Calculated results with some random noise added

| crystal | symmetry | system | method | remark | result |
|---|---|---|---|---|---|
| baddeleyite-type HfO2 | - | Al_Hf–S_O pair | approximate hybrid DFT (HSE06) | a level of Al_Hf–S_O may be missing | binding energy (positive if they attract) (Al_Hf(-1) + S_O(+4) → Al_Hf–S_O(+3)) 4.1 eV |
| cubic Y2O3 | Ia-3 | Ge on Y's site next to Ge on Y's site | approximate hybrid DFT (HSE06) | some electrons of Ge_Y–Ge_Y(-4) may be the host's own; the host may rearrange around Ge_Y–Ge_Y(-4); some electrons of Ge_Y(-2) may be the host's own | binding energy (positive if they attract) (Ge_Y(-2) + Ge_Y(-2) → Ge_Y–Ge_Y(-4)) -0.11 eV |
| 4H-SiC | P63mc | Si_C–C_i pair | approximate hybrid DFT (HSE06) | Si_C–C_i(+2) has rearranged away from the named sites | binding energy (positive if they attract) (Fermi level at mid-gap) 2.54 eV |
| ZnSe | - | V_Zn–V_Zn pair | approximate hybrid DFT (HSE06) | v_Zn–v_Zn can rearrange into a lower defect | binding energy (positive if they attract) (v_Zn(-2) + v_Zn(-2) → v_Zn–v_Zn(-4)) -1.64 eV |
| cuprite (Cu2O) | - | Cl_O–N_O pair | approximate hybrid DFT (HSE06) | Cl_O–N_O can rearrange into a lower defect | binding energy (positive if they attract) (between neutral defects) 1.8 eV |
| Si | - | P_Si–P_Si pair | approximate hybrid DFT (HSE06) | - | binding energy (positive if they attract) (Fermi level at the conduction band's bottom) 0.67 eV |
| hexagonal La2O3 | - | N_O–Si_La pair | approximate hybrid DFT (HSE06) | - | binding energy (positive if they attract) (N_O(-1) + Si_La(+1) → N_O–Si_La(0)) 0.6 eV |
| c-BN | - | S_N–V_N pair | approximate hybrid DFT (HSE06) | S_N–v_N(-2) can rearrange into a lower defect; S_N–v_N(-2) has rearranged away from the named sites; S_N–v_N can rearrange into a lower defect; v_N can rearrange into a lower defect | binding energy (positive if they attract) (S_N(+1) + v_N(-1) + 2 e⁻ → S_N–v_N(-2)) 3.85 eV |
| GaN | - | Al_Ga–Mn_Ga pair | approximate hybrid DFT (HSE06) | - | binding energy (positive if they attract) (Al_Ga(0) + Mn_Ga(-1) → Al_Ga–Mn_Ga(-1)) -0.2 eV |
| zinc-blende GaAs | F-43m | Ga on As's site next to Zn on Ga's site | approximate hybrid DFT (HSE06) | - | binding energy (positive if they attract) (Ga_As(-1) + Zn_Ga(-1) → Ga_As–Zn_Ga(-2)) 0.08 eV |
| Si2N2O | Cmc21 | C_N–P_Si pair | approximate hybrid DFT (HSE06) | some electrons of P_Si(-3) may be the host's own | binding energy (positive if they attract) (Fermi level at the conduction band's bottom) -1.57 eV |
| rhombohedral perovskite LaAlO3 | - | Mg_Al–V_La pair | approximate hybrid DFT (HSE06) | - | binding energy (positive if they attract) (Fermi level at mid-gap) -0.23 eV |
| HfZrO4 | Pc | Ta on Hf's site next to Y on Zr's site, an ordered alloy | approximate hybrid DFT (HSE06) | - | binding energy (positive if they attract) (between neutral defects) 4.27 eV |
| alpha-Al2O3 | R-3c | C_Al–V_O pair | approximate hybrid DFT (HSE06) | C_Al–v_O(+3) may not be converged; C_Al–v_O can rearrange into a lower defect | binding energy (positive if they attract) (C_Al(+1) + v_O(+2) → C_Al–v_O(+3)) 0.71 eV |
| AlN | - | Si_Al–Ti_Al pair | approximate hybrid DFT (HSE06) | - | binding energy (positive if they attract) (Si_Al(+1) + Ti_Al(+1) → Si_Al–Ti_Al(+2)) -0.6 eV |
| α-quartz GeO2 | P3121 | N on O's site next to Y on Ge's site | approximate hybrid DFT (HSE06) | N_O–Y_Ge can rearrange into a lower defect; Y_Ge can rearrange into a lower defect | binding energy (positive if they attract) (N_O(0) + Y_Ge(0) → N_O–Y_Ge(0)) 0.98 eV |
| α-quartz SiO2 | P3221 | As on Si's site next to F on O's site | approximate hybrid DFT (HSE06) | - | binding energy (positive if they attract) (As_Si(-1) + F_O(-1) → As_Si–F_O(-2)) 0.6 eV |
| c-BAs | - | Be_B–V_B pair | approximate hybrid DFT (HSE06) | - | binding energy (positive if they attract) (between neutral defects) 0.41 eV |
| MgO | - | Na_Mg–Ti_Mg pair | approximate hybrid DFT (HSE06) | - | binding energy (positive if they attract) (Na_Mg(-1) + Ti_Mg(+2) → Na_Mg–Ti_Mg(+1)) 1.49 eV |
| β-Ga2O3 | C2/m | Cl_O–S_O pair | approximate hybrid DFT (HSE06) | - | binding energy (positive if they attract) (Cl_O(+1) + S_O(0) → Cl_O–S_O(+1)) -0.34 eV |
| monoclinic ZrO2 | - | Cl_O–O_i pair | approximate hybrid DFT (HSE06) | - | binding energy (positive if they attract) (Cl_O(0) + O_i(-2) → Cl_O–O_i(-2)) 0.99 eV |
| tetragonal rutile SnO2 | - | Ga_Sn–Sb_Sn pair | approximate hybrid DFT (HSE06) | - | binding energy (positive if they attract) (Ga_Sn(-1) + Sb_Sn(+1) → Ga_Sn–Sb_Sn(0)) 0.82 eV |
| cubic In2O3 | - | Al_In–N_O pair | approximate hybrid DFT (HSE06) | the host may rearrange around Al_In–N_O(+3) | binding energy (positive if they attract) (Al_In(0) + N_O(+3) → Al_In–N_O(+3)) 1.2 eV |
| Ge | - | Al_Ge–O_i pair | approximate hybrid DFT (HSE06) | - | binding energy (positive if they attract) (Al_Ge(-1) + O_i(0) → Al_Ge–O_i(-1)) 0.39 eV |